Machine-learning estimates, not calculations

{"compound": "θ-Al2O3", "space_group": "C2/m", "system": "diffusion of the Si(O)-V(O) complex, doubly positive", "method": "ML-estimated r²SCAN", "migration barrier [eV]": 2.68}
{"compound": "rhombohedral LaAlO3", "space_group": "R-3c", "system": "Sr(Al)–P(Al) pair", "method": "ML-estimated HSE06", "association energy (positive means attraction) for P(Al)•• + Sr(Al)′ -> (P(Al)-Sr(Al))• [eV]": 0.59}
{"compound": "monoclinic ZrO2", "system": "Cr(i)–Mg(Zr) pair", "method": "ML-predicted HSE06", "remark": "shallow levels aren't counted", "(+3/+1) charge transition level above the VBM [eV]": 0.62}
{"compound": "AlAs", "system": "diffusion of the Cl(As)-V(As) complex, singly negative", "method": "ML-predicted HSE06", "migration barrier [eV]": 2.8}
{"compound": "4H-SiC", "system": "C(i)–Ca(C) pair", "method": "ML-predicted HSE06", "association energy (positive means attraction) for Ca(C)′ + C(i)× -> (Ca(C)-C(i))′ [eV]": 2.24}
{"compound": "MgO", "system": "O(i)–Li(Mg) pair", "method": "ML-predicted HSE06", "association energy (positive means attraction) for Li(Mg)× + O(i)•• -> (Li(Mg)-O(i))•• [eV]": 1.48}
{"compound": "Si", "system": "Si(i)–Mn(i) pair", "method": "estimated HSE06", "association energy (positive means attraction) for Mn(i)× + Si(i)× -> (Mn(i)-Si(i))× [eV]": 2.36}
{"compound": "CdTe", "system": "tin diffusing interstitially, doubly positive", "method": "estimated HSE06", "migration barrier [eV]": 0.89}
{"compound": "monoclinic HfO2", "space_group": "P21/c", "system": "interstitial Cu next to interstitial Fe", "method": "ML-HSE06", "remark": "shallow levels aren't counted", "(+2/+1) charge transition level above the VBM [eV]": 3.27}
{"compound": "zircon (ZrSiO4)", "system": "N(O)–Mg(Si) pair", "method": "estimated HSE06", "association energy (positive means attraction) for Mg(Si)′′ + N(O)× -> (Mg(Si)-N(O))′′ [eV]": 0.07}
{"compound": "wurtzite ZnO", "space_group": "P63mc", "system": "Ge on Zn's site next to Nb on Zn's site", "method": "ML-predicted HSE06", "association energy (positive means attraction) for Ge(Zn)•• + Nb(Zn)• -> (Ge(Zn)-Nb(Zn))••• [eV]": -0.75}
{"compound": "GaAs", "system": "Cl(As)–Ag(Ga) pair", "method": "ML-predicted HSE06", "remark": "shallow levels aren't counted", "(+1/0) charge transition level above the VBM [eV]": 0.05}
{"compound": "bixbyite In2O3", "system": "Ca(In)–Ba(In) pair", "method": "ML-HSE06", "association energy (positive means attraction) for Ba(In)× + Ca(In)× -> (Ba(In)-Ca(In))× [eV]": 0.83}
{"compound": "tetragonal SrTiO3", "system": "Cl(i)–S(O) pair", "method": "ML-HSE06", "association energy (positive means attraction) for E_F at midgap [eV]": 0.3}
{"compound": "GaSb", "system": "Te(Sb)–Sn(Ga) pair", "method": "surrogate HSE06", "remark": "shallow levels aren't counted", "(+2/0) charge transition level above the VBM [eV]": 0.53}
{"compound": "CaF2", "space_group": "Fm-3m", "system": "vacancy of F next to interstitial Be", "method": "estimated HSE06", "remark": "shallow levels aren't counted", "(0/−1) charge transition level above the VBM [eV]": 8.79}
{"compound": "Si2N2O", "space_group": "Cmc21", "system": "Ni(i)–Te(O) pair", "method": "ML-predicted HSE06", "remark": "shallow levels aren't counted", "(+2/+1) charge transition level above the VBM [eV]": 0.59}
{"compound": "zinc-blende GaP", "space_group": "F-43m", "system": "S on P's site next to interstitial Cl", "method": "ML-HSE06", "association energy (positive means attraction) for S(P)• + Cl(i)′ -> (S(P)-Cl(i))× [eV]": 0.69}
{"compound": "beta-Ga2O3", "space_group": "C2/m", "system": "P on Ga's site next to interstitial Cr", "method": "estimated HSE06", "remark": "shallow levels aren't counted", "(+3/+2) charge transition level above the VBM [eV]": 2.7}
{"compound": "GaN", "system": "Ti(Ga)–Si(Ga) pair", "method": "estimated HSE06", "association energy (positive means attraction) for Si(Ga)• + Ti(Ga)• -> (Si(Ga)-Ti(Ga))•• [eV]": -0.43}
{"compound": "AlN", "system": "sulfur diffusing interstitially, doubly positive", "method": "surrogate r²SCAN", "migration barrier [eV]": 1.65}
{"compound": "2H-WS2", "space_group": "P63/mmc", "system": "Sr(W)–O(S) pair", "method": "ML-HSE06", "association energy (positive means attraction) for O(S)× + Sr(W)′ -> (O(S)-Sr(W))′ [eV]": 1.11}
{"compound": "α-quartz GeO2", "space_group": "P3121", "system": "sulfur diffusing interstitially, doubly negative", "method": "ML-predicted r²SCAN", "migration barrier [eV]": 0.49}
{"compound": "rutile SnO2", "space_group": "P42/mnm", "system": "C on O's site next to Ge on Sn's site", "method": "ML-HSE06", "association energy (positive means attraction) for neutral pair from neutral constituents [eV]": 0.92}